Learned estimates of DFT results (not first-principles results).

| formula | theory | remark | estimated Tauc gap [eV] |
|---|---|---|---|
| a-HfGeSi (atomic ratio Hf:Ge:Si = 59:17:24) | ML-r²SCAN with HSE06's shift | a learned potential made the glass; this method failed a lab check | 2.8 |
| a-Al₂₅.₅Ge₉.₅B₃O₆₁.₉ | ML-r²SCAN with HSE06's shift | a learned potential made the glass; this method failed a lab check | 4.8 |
| a-Hf₂₁.₉Al₁₁.₇La₆.₉O₃₅.₁N₂₄.₄ | ML-r²SCAN with HSE06's shift | a learned potential made the glass; this method failed a lab check | 3.6 |
| amorphous Ta54Ti35La11 oxide | ML-r²SCAN with HSE06's shift | a learned potential made the glass; this method failed a lab check | 4.3 |
| a-Ta₂₀.₁Ge₈.₁Zr₁.₈O₇₀ | ML-r²SCAN with HSE06's shift | a learned potential made the glass; this method failed a lab check | 4.9 |
| a-Ga₁₄.₉Ge₁₃.₂W₅.₈O₆₆.₁ | ML-r²SCAN with HSE06's shift | a learned potential made the glass; this method failed a lab check | 4.4 |
| a-Ta₁₈.₇Si₈.₅Zr₃O₆₉.₈ | ML-r²SCAN with HSE06's shift | a learned potential made the glass; this method failed a lab check | 4.9 |
| a-Al₃₀Ba₆.₅Hf₄O₅₉.₅ | ML-r²SCAN with HSE06's shift | a learned potential made the glass; this method failed a lab check | 5.8 |
| a-GeSbSe (atomic ratio Ge:Sb:Se = 17:6:77) | ML-r²SCAN with HSE06's shift | a learned potential made the glass; this method failed a lab check | 1.6 |
| a-B₁₅.₃Si₁₃.₆Al₇.₈Ca₄.₅O₄₃.₅N₁₅.₃ | ML-r²SCAN with HSE06's shift | a learned potential made the glass; this method failed a lab check | 5.5 |
| a-Al₃₁.₃Si₄.₆Ta₂.₃O₆₁.₈ | ML-r²SCAN with HSE06's shift | a learned potential made the glass; this method failed a lab check | 5.5 |
| a-Al₂₄.₆Pb₁₂.₃Bi₅.₅O₅₇.₅ | ML-r²SCAN with HSE06's shift | a learned potential made the glass; this method failed a lab check | 3.6 |
| a-GaGeTeS (atomic ratio Ga:Ge:Te:S = 14:58:12:16) | ML-r²SCAN with HSE06's shift | a learned potential made the glass; this method failed a lab check | 0.6 |
| amorphous Si62Ge30B8 oxynitride with 33% N | ML-r²SCAN with HSE06's shift | a learned potential made the glass; this method failed a lab check | 4.5 |
| AgGe metallic glass (atomic ratio Ag:Ge = 69:31) | ML-r²SCAN with HSE06's shift | a learned potential made the glass; this method failed a lab check | 1.5 |
| amorphous Ti72Ta28 oxide | ML-r²SCAN with HSE06's shift | a learned potential made the glass; this method failed a lab check | 4.1 |
| a-SnZnTe (atomic ratio Sn:Zn:Te = 10:5:85) | ML-r²SCAN with HSE06's shift | a learned potential made the glass; this method failed a lab check | 0.4 |
| a-Si₂₆.₇Zr₇.₅O₆₀.₅N₅.₃ | ML-r²SCAN with HSE06's shift | a learned potential made the glass; this method failed a lab check | 5.2 |
| a-Hf₂₁.₄Al₈.₂Sc₆.₁O₆₄.₃ | ML-r²SCAN with HSE06's shift | a learned potential made the glass; this method failed a lab check | 5.6 |
| a-Ta₁₁.₁Si₈.₂Bi₆.₉Hf₆.₅O₆₇.₄ | ML-r²SCAN with HSE06's shift | a learned potential made the glass; this method failed a lab check | 4.5 |
| a-Sn₂₄.₃B₁₀.₉O₆₄.₉ | ML-r²SCAN with HSE06's shift | a learned potential made the glass; this method failed a lab check | 2.8 |
| a-Zr₂₉.₁Sc₅.₁O₆₅.₈ | ML-r²SCAN with HSE06's shift | a learned potential made the glass; this method failed a lab check | 5.1 |
| amorphous Al49La44Cr7 oxide | ML-r²SCAN with HSE06's shift | a learned potential made the glass; this method failed a lab check | 4.5 |
| a-Ta₂₇.₁Zr₁.₇O₇₁.₂ | ML-r²SCAN with HSE06's shift | a learned potential made the glass; this method failed a lab check | 4.7 |